NbCo₄Ni (space group P3₁) by ML-r²SCAN → absorptive part of the interband relative permittivity at 1.5 eV 37.4